Machine-learning estimates, not calculations

ML-predicted r2SCAN+rVV10 gives Pm-3m NdB6(111) on P6222 NbGe2(0001) a work of separation of 2.3 J/m².
ML-predicted r2SCAN+rVV10 gives a cubic BP(100)/orthorhombic Te$_2$SO$_7$(010) stack a work of separation of 1.1 J/m².
ML-predicted r2SCAN+rVV10 gives a rhombohedral LiPb(10-11)/cubic Fe(100) stack a work of separation of 2.2 J/m².
ML-predicted r2SCAN+rVV10 gives Pnma Sb2Se3(101) on Pnma CaSnO3(001) a work of separation of 0.6 J/m².
ML-predicted r2SCAN+rVV10 predicts that the Ni(111)/IrO$_2$(101) interface (remark: this method has passed no lab check, and failed one on pairs that react) has a work of separation of 3.1 J/m².
ML-predicted r2SCAN+rVV10 predicts that a cubic ZrIr$_3$(111)/cubic LaMg(110) stack has a work of separation of 3.4 J/m².
ML-predicted r2SCAN+rVV10 gives a MAX-phase Ti$_2$AlN(0001)/B2 HoRh(111) stack a work of separation of 4.1 J/m².
ML-predicted r2SCAN+rVV10 predicts that P-3m1 Co2AlSi2(0001) on P63/mmc Ti3SiC2(0001) has a work of separation of 4.3 J/m².
ML-predicted r2SCAN+rVV10 gives a cubic PtAl(110)/antifluorite Na$_2$Te(110) stack (remark: this method failed a lab check: work of separation) a work of separation of 1.1 J/m².
ML-predicted r2SCAN+rVV10 predicts that a WC-type MoP(10-10)/tetragonal Hf$_2$Si(001) stack has a work of separation of 4.3 J/m².
ML-predicted r2SCAN+rVV10 gives a hexagonal Zr$_5$Si$_3$(10-10)/fcc Pt(110) stack a work of separation of 5.9 J/m².
ML-predicted r2SCAN+rVV10 gives a palmierite-type Ba$_3$V$_2$O$_8$(0001)/trigonal TiS$_2$(0001) stack a work of separation of 0.3 J/m².